To the reader: each result here is what a machine-learned model estimates the named functional would give, not a calculation or measurement. Some random noise has been added.

With ML-predicted r2SCAN, the impurity-modified work of separation for an interface holding 8.0e14 atoms/cm² of S between Fe(110) and Sn-ended Zr2SnC(0001) (211 MAX structure) (remark: not checked against measurements) is 0.08 J/m2.
Density functional theory with ML-predicted r2SCAN+rVV10 puts the relaxed work of separation (cost per unit area of detaching the film, with the impurity on the more favourable face) for the W(110)/Ta-ended TaN(0001) (tungsten carbide structure) interface with 7.2e14 atoms/cm² of Cr (remark: this method has passed no lab check, and failed one on pairs that react) at 4.37 J/m².
The interfacial work of separation that ML-predicted r2SCAN assigns to an overlayer of Cr(110) on N-ended tungsten carbide-type TaN(0001) with B at a dose of 2.0e14 cm^-2 at the buried interface (remark: not checked against measurements) is about 4.3 J/m².
The ML-predicted r2SCAN+rVV10 data give the work of separation (relaxed, with the impurity staying on whichever surface gives the lower energy) for Re(0001) deposited over 9.9e14 atoms/cm² of Cl on ZnO(10-10) (wurtzite structure) (remark: this method failed a lab check: a work of adhesion's change between two substrates) as 0.3 J/m².
Using ML-predicted r2SCAN, we find that the impurity-modified work of separation for an interface holding 9.3e14 Cl atoms per square centimetre between Ag(111) and Si2N2O(010) (sinoite structure) (remark: not checked against measurements) is about 0.5 J/m2.
In the case of an overlayer of W(110) on TiN(110) (rock salt structure) with O at 0.91 monolayer coverage at the buried interface (remark: not checked against measurements), the relaxed adhesion energy (work per area to split the interface, minimized over which surface keeps the impurity) from ML-predicted r2SCAN is 2.03 J/m².
For the relaxed work of separation for Pt(111) in contact with spinel-type MgAl2O4(001) across an interface containing H impurities at 1.2e15 cm⁻² (remark: this method failed a lab check: a work of adhesion's change between two substrates), the ML-predicted r2SCAN+rVV10 value is 0.6 J/m2.
What does ML-predicted r2SCAN+rVV10 give for the relaxed adhesion energy (work per area to split the interface, minimized over which surface keeps the impurity) of the In(101)-on-Ta-ended ε-Fe2N-type Ta2N(0001) interface carrying Zr at 3/4 monolayer coverage (remark: this method has passed no lab check, and failed one on pairs that react)? 2.7 J/m².
The ML-predicted r2SCAN number for the relaxed separation work (lower of the values for leaving the impurity on the film or on the substrate) of the Cd(0001)/YTaO4(-111) (M′-fergusonite structure) interface with 5.8e14 O atoms per square centimetre (remark: not checked against measurements) is 1.0 J/m2.
Property: relaxed work of separation (cost per unit area of detaching the film, with the impurity on the more favourable face); system: Au(001) on ScB2(10-11) (aluminium diboride structure) with 5.7 atoms of Cl per square nanometre between them (remark: not checked against measurements); ML-predicted r2SCAN value: 0.40 J/m2.
Entry for NiAl(110)/B-ended aluminium diboride-type YB2(0001) with C at 1/4 monolayer coverage between film and substrate (remark: not checked against measurements): ML-predicted r2SCAN relaxed separation work (lower of the values for leaving the impurity on the film or on the substrate) = 2.6 J/m2.
